Machine-learning estimates for real and hypothetical materials (not first-principles results):

With ML-r2SCAN+rVV10, we obtain for C12H10BrFe3O2S (P-1, #2) a hole mass of 25.3 m_e.
With ML-r2SCAN+rVV10, we obtain for CsKHg6Cl14 (C2/m) a hole mass of 3.6 m_e.
With ML-DFT-r2SCAN, we obtain for non-crystalline aluminum-silicon (26 at.% Al and 74 at.% Si) (remark: a learned potential made the glass) a formation energy of 0.17 eV/atom.
Calculations on PdCoO2(01-12)/ZnTe(110) with ML-r2SCAN+rVV10 (remark: this method failed a lab check) yield a work of separation of 0.70 J/m².